These calculated values have been blurred a little, so none is exact

Within approximate HSE06, the Ga_Si-Ga_Si pair in c-Si is found to have a transition level for 0/-1 relative to the VBM of 0.56 eV.

The Ga_Al-Mg_Al pair in theta-Al2O3 (C2/m) was studied in approximate HSE06, where its +1/0 ionization level above the VBM equals 0.48 eV.

Within approximate HSE06, Al replacing a Si atom in zircon-type ZrSiO4 is found to have a ε(+1/0) referenced to the valence band edge of 0.63 eV.

Within approximate HSE06, the B_Mg-Na_Mg complex in rock-salt MgO is found to have a transition level above valence band (0/-1) of 6.45 eV.

Within approximate HSE06, the 1NN complex of the Al_Si substitutional defect with one Si atom in place of a host C atom in 4H-SiC is found to have a E(0/-1) − E_VBM of 1.61 eV.

The Mg_C-H_i pair in C (Fd-3m) was studied in approximate HSE06 (remark: at or just beyond a band edge in HSE06), where its +2/+1 charge-state transition energy above the VBM equals -0.26 eV.

Within approximate HSE06, the N-on-O substitution next to one Zr atom in place of a host Sc atom in cubic Sc2O3 (Ia-3) (remark: N_O–Zr_Sc(+5) has rearranged away from the named sites; N_O–Zr_Sc(+5) may not be converged) is found to have a +5/+3 level relative to the VBM of 0.97 eV.

As on N's site next to Be on Ga's site in wurtzite GaN (P63mc) was studied in approximate HSE06 (remark: As_N–Be_Ga can rearrange into a lower defect), where its ε(+2/+1) above the valence band maximum equals -0.05 eV.

Within approximate HSE06, a complex of Al replacing a Hf atom and a Si atom occupying a Hf site in ferroelectric orthorhombic HfO2 is found to have a transition level above valence band (-1/-3) of 5.18 eV.

The Zr_Al substitutional defect paired with a single Mg atom replacing Al at nearest-neighbour distance in wurtzite AlN (P63mc) was studied in approximate HSE06 (remark: at or just beyond a band edge in HSE06), where its transition level above valence band (-1/-2) equals 5.22 eV.

Ge at a site normally held by Ga directly beside C occupying one O site in β-Ga2O3 was studied in approximate HSE06 (remark: the host may rearrange around C_O–Ge_Ga(+7); C_O–Ge_Ga(+7) may not be converged; C_O–Ge_Ga(+5) may not be converged; the host may rearrange around C_O–Ge_Ga(+5)), where its transition level above valence band (+7/+5) equals 1.58 eV.

The first-neighbour pair formed by substitutional C on the S site and an empty Mo lattice site in 2H-MoS2 (P63/mmc) was studied in approximate HSE06 (remark: C_S–v_Mo(-2) can rearrange into a lower defect; C_S–v_Mo can rearrange into a lower defect), where its thermodynamic -1/-2 level above the valence band equals 1.48 eV.

Within approximate HSE06, the H interstitial as a nearest neighbour of a single C atom replacing Si in SiGe, ordered as zinc blende (the real alloy is random) (remark: C_Si–H_i(-1) can rearrange into a lower defect; C_Si–H_i can rearrange into a lower defect) is found to have an energy of the 0/-1 transition above the valence band top of 0.67 eV.

Within approximate HSE06, the H_i-H_i pair in Hf0.5Zr0.5O2 in hafnia's polar orthorhombic form, with Hf and Zr in alternate (001) planes is found to have a ε(+2/0) − E_V of 3.05 eV.

F on the O sublattice next to a vacancy on the Ti sublattice in tetragonal SrTiO3 (I4/mcm) was studied in approximate HSE06 (remark: sensitive to the host's soft mode; the perfect host can distort, which the reference lacks; the host may rearrange around F_O–v_Ti(+1); F_O–v_Ti can rearrange into a lower defect), where its transition level above valence band (+1/-3) equals 1.36 eV.

A La_Hf substitution paired with substitutional P on the Si sublattice in zircon-type HfSiO4 was studied in approximate HSE06, where its +1/0 level relative to the VBM equals -0.14 eV.

Substitutional N on the O sublattice beside Al replacing a Ga atom in crystalline InGaZnO4, with Ga and Zn ordered in rows was studied in approximate HSE06, where its transition level above valence band (+2/0) equals 0.72 eV.